Learned estimates of DFT results for known or invented materials (not calculations):

Mg<sub>8</sub>Ag<sub>7</sub>P<sub>8</sub>AuSe<sub>32</sub> (P1, #1)
functional: ML-r2SCAN+rVV10
Debye-averaged speed of sound: 1.83 km s⁻¹

CdZn<sub>3</sub>Se<sub>4</sub> (I-42m, #121)
functional: ML-r2SCAN meta-GGA
maximum thickness-mode electromechanical coupling coefficient k_t²: 0.02 %